formula & symmetry & case & functional & remark & result \\
\hline
NiFeIO$_{6}$ & No. 149 & - & ML-DFT (r2SCAN) & - & electron effective mass m* 1.8 m₀ \\
Cmcm YGe(010) on I4/m XeIF7(001), fit 2 & - & - & ML-r²SCAN+rVV10 with HSE06 band edges & this method failed a lab check & electron Schottky barrier 1.2 eV \\
amorphous Sb17Ge83 & - & - & ML-r²SCAN with HSE06's shift & a learned potential made the glass; this method failed a lab check & estimated Tauc gap energy E$_{T}$ 0.3 eV \\
amorphous Sn68La23Hf9 oxide & - & - & ML-r²SCAN+rVV10 & a learned potential made the glass & Young's modulus 112 GPa \\
Ce$_{2}$CuSb$_{3}$Te$_{2}$Se & No. 8 & - & ML-r²SCAN+rVV10 & - & compression modulus 59 GPa \\
O dissolved in Co (hcp) at 600 K & - & - & ML-DFT (r2SCAN) & - & free energy change per solute atom on segregation from the bulk to grain boundaries -0.9 eV \\
KGe2P3 & C2/c & temperature: 300 & ML-DFT (r2SCAN) & - & isotropic average of the lattice thermal conductivity tensor at 300 K without isotopic disorder (phonon Boltzmann equation, r2SCAN meta-GGA) 2.1 W/(m K) \\
CsCo3O6 & P4/mmm & - & ML-DFT (r2SCAN) & without LO-TO splitting & highest Γ-point phonon frequency 718 cm-1 \\
SiC & No. 216 & P on the Si site & an ML model of the study of a defect (r²SCAN, against HSE06's band edges) & further charges may be stable & ΔE$_{f}$ of the defect at midgap under optimal growth conditions for its formation -0.4 eV \\
Pm-3m LaPd3(111) on Fm-3m NaI(100), fit 3 & - & - & ML-r²SCAN+rVV10 & this method failed a lab check & ideal work of separation (W$_{sep}$) 0.6 J/m^2 \\
PF$_{3}$·2HF & No. 1 & - & ML-r²SCAN+rVV10 & - & compression modulus 11 GPa \\
interface between Ta$_{2}$Co and SiGe(001) & - & - & ML-r²SCAN with HSE06 band edges & this method failed a lab check & electron Schottky barrier 0.7 eV \\